Predictions of a model fitted to DFT for known or invented materials (not calculations):

With ML-HSE06 with spin–orbit coupling, we obtain for the Hg0.6875Zn0.1875Cd0.125Te–HgCdTe (Hg content 12.5%) heterointerface (substrate: Hg0.0625Cd0.9375Te(001)) (remark: this method failed a lab check) a valence band lineup (first layer measured from the second layer) of 0.28 eV. Calculations on the SiGe (Ge content 3.125%)–Si0.375Ge0.5Sn0.125 heterointerface (substrate: Ge(110)) with ML-HSE06 with spin–orbit coupling (remark: this method failed a lab check) yield a valence band lineup (first layer measured from the second layer) of -0.46 eV. Calculations on the MgS–Al0.5625Ga0.4375As0.9375Sb0.0625 heterointerface (substrate: GaAs(001)) with ML-HSE06 with spin–orbit coupling (remark: this method failed a lab check) yield a valence band lineup (first layer measured from the second layer) of -2.42 eV. Calculations on In0.4375Ga0.5625As/Si0.0625Ge0.9375 on GaAs(001) with ML-HSE06 with spin–orbit coupling (remark: this method failed a lab check) yield a valence band lineup (first layer measured from the second layer) of -0.34 eV. Calculations on the InGaSb (In content 25%)–InAs heterointerface (substrate: InP(001)) with ML-HSE06 with spin–orbit coupling (remark: this method failed a lab check) yield a valence band lineup (first layer measured from the second layer) of 0.82 eV. Calculations on the InAsSb (Sb content 6.25%)–In0.125Al0.75Ga0.125As0.625Sb0.375 heterointerface (substrate: InP(001)) with ML-HSE06 with spin–orbit coupling (remark: this method failed a lab check) yield a valence band lineup (first layer measured from the second layer) of 0.21 eV. Calculations on the InPSb (Sb content 12.5%)–InAlAs (In content 43.75%) heterointerface (substrate: InP0.75Sb0.25(001)) with ML-HSE06 with spin–orbit coupling (remark: this method failed a lab check) yield a valence band lineup (first layer measured from the second layer) of 0.04 eV. Calculations on the In0.375Al0.625As0.375P0.625–ZnSSe (Se content 75%) heterointerface (substrate: GaAs(110)) with ML-HSE06 with spin–orbit coupling (remark: this method failed a lab check) yield a valence band lineup (first layer measured from the second layer) of 0.56 eV. With ML-HSE06 with spin–orbit coupling, we obtain for the InAlP (In content 31.25%)–GaP heterointerface (substrate: In0.0625Ga0.9375As(001)) (remark: this method failed a lab check) a valence band lineup (first layer measured from the second layer) of -0.51 eV. Calculations on In0.125Al0.25Ga0.625As/GaAs on In0.875Al0.125P(001) with ML-HSE06 with spin–orbit coupling (remark: this method failed a lab check) yield a valence band lineup (first layer measured from the second layer) of -0.18 eV. Calculations on the In0.0625Al0.75Ga0.1875N–AlN heterointerface (substrate: GaN(0001)) with ML-HSE06 with spin–orbit coupling (remark: this method failed a lab check) yield a valence band lineup (first layer measured from the second layer) of 0.06 eV. Calculations on Al0.375Ga0.625Sb/In0.625Ga0.375As0.625Sb0.375 on GaSb(001) with ML-HSE06 with spin–orbit coupling (remark: this method failed a lab check) yield a valence band lineup (first layer measured from the second layer) of 0.12 eV. With ML-HSE06 with spin–orbit coupling, we obtain for the GaAsSb (Sb content 75%)–In0.0625Ga0.9375As0.5P0.5 heterointerface (substrate: GaAs(001)) (remark: this method failed a lab check) a valence band lineup (first layer measured from the second layer) of 1.08 eV. With ML-HSE06 with spin–orbit coupling, we obtain for the In0.25Ga0.75As0.75Sb0.25–In0.1875Al0.6875Ga0.125As0.375Sb0.625 heterointerface (substrate: InP(001)) (remark: this method failed a lab check) a valence band lineup (first layer measured from the second layer) of -0.04 eV. With ML-HSE06 with spin–orbit coupling, we obtain for In0.0625Al0.9375As0.8125P0.1875/In0.25Ga0.75As0.0625P0.9375 on Al0.6875Ga0.3125As(001) (remark: this method failed a lab check) a valence band lineup (first layer measured from the second layer) of -0.23 eV. With ML-HSE06 with spin–orbit coupling, we obtain for the HgMgS (Hg content 62.5%)–MgSTe (Te content 12.5%) heterointerface (substrate: GaAs(110)) (remark: this method failed a lab check) a valence band lineup (first layer measured from the second layer) of 0.24 eV. Calculations on the ZnCdTe (Zn content 18.75%)–CdMgTe (Cd content 81.25%) heterointerface (substrate: Zn0.1875Cd0.8125Te(001)) with ML-HSE06 with spin–orbit coupling (remark: this method failed a lab check) yield a valence band lineup (first layer measured from the second layer) of 0.11 eV. With ML-HSE06 with spin–orbit coupling, we obtain for the SiGe (Ge content 18.75%)–Si0.78125Ge0.15625Sn0.0625 heterointerface (substrate: Si0.8125Ge0.1875(001)) (remark: this method failed a lab check) a valence band lineup (first layer measured from the second layer) of -0.21 eV. With ML-HSE06 with spin–orbit coupling, we obtain for the Ge–SiGe (Ge content 84.375%) heterointerface (substrate: Zn0.6875Cd0.3125Se(001)) (remark: this method failed a lab check) a valence band lineup (first layer measured from the second layer) of 0.07 eV. With ML-HSE06 with spin–orbit coupling, we obtain for the InGaSb (In content 18.75%)–In0.8125Al0.1875As0.5Sb0.5 heterointerface (substrate: InP(001)) (remark: this method failed a lab check) a valence band lineup (first layer measured from the second layer) of 0.37 eV. Calculations on Al0.5Ga0.5N/In0.125Al0.5Ga0.375N on AlN(0001) with ML-HSE06 with spin–orbit coupling (remark: this method failed a lab check) yield a valence band lineup (first layer measured from the second layer) of -0.30 eV. With ML-HSE06 with spin–orbit coupling, we obtain for the CdMgSe (Cd content 87.5%)–CdSe heterointerface (substrate: In0.9375Ga0.0625P(001)) (remark: this method failed a lab check) a valence band lineup (first layer measured from the second layer) of -0.10 eV. Calculations on the ZnCdSe (Zn content 18.75%)–InAlAs (In content 31.25%) heterointerface (substrate: ZnS(110)) with ML-HSE06 with spin–orbit coupling (remark: this method failed a lab check) yield a valence band lineup (first layer measured from the second layer) of -0.55 eV. With ML-HSE06 with spin–orbit coupling, we obtain for the ZnCdSe (Zn content 25%)–Si heterointerface (substrate: Si0.5625Ge0.4375(001)) (remark: this method failed a lab check) a valence band lineup (first layer measured from the second layer) of -0.40 eV. With ML-HSE06 with spin–orbit coupling, we obtain for ZnSe/In0.25Al0.75As0.75Sb0.25 on Al0.625Ga0.375As(001) (remark: this method failed a lab check) a valence band lineup (first layer measured from the second layer) of -1.14 eV. With ML-HSE06 with spin–orbit coupling, we obtain for the InGaAs (In content 31.25%)–InAlP (In content 56.25%) heterointerface (substrate: InP(001)) (remark: this method failed a lab check) a valence band lineup (first layer measured from the second layer) of 0.59 eV. Calculations on In0.9375Al0.0625As0.875Sb0.125/Al0.1875Ga0.8125Sb on GaSb(001) with ML-HSE06 with spin–orbit coupling (remark: this method failed a lab check) yield a valence band lineup (first layer measured from the second layer) of -0.40 eV. With ML-HSE06 with spin–orbit coupling, we obtain for Al0.625Ga0.375As/Ge on InP(001) (remark: this method failed a lab check) a valence band lineup (first layer measured from the second layer) of -0.88 eV. Calculations on the In0.75Al0.1875Ga0.0625As–InAlP (In content 93.75%) heterointerface (substrate: In0.875Al0.125As(110)) with ML-HSE06 with spin–orbit coupling (remark: this method failed a lab check) yield a valence band lineup (first layer measured from the second layer) of 0.27 eV. With ML-HSE06 with spin–orbit coupling, we obtain for the InGaAs (In content 50%)–InGaAs (In content 43.75%) heterointerface (substrate: InP(001)) (remark: this method failed a lab check) a valence band lineup (first layer measured from the second layer) of -0.02 eV. Calculations on In0.5Ga0.5As0.3125Sb0.6875/GaAs0.0625Sb0.9375 on InP(001) with ML-HSE06 with spin–orbit coupling (remark: this method failed a lab check) yield a valence band lineup (first layer measured from the second layer) of -0.04 eV. Calculations on the Al0.25Ga0.75As0.0625Sb0.9375–InAlAs (In content 56.25%) heterointerface (substrate: AlAs0.8125Sb0.1875(001)) with ML-HSE06 with spin–orbit coupling (remark: this method failed a lab check) yield a valence band lineup (first layer measured from the second layer) of 1.01 eV.